{"formula": "Mn4NbTi5", "sg": "P4/mmm, no. 123", "xc": "ML-PBEsol", "K0 [GPa]": 175}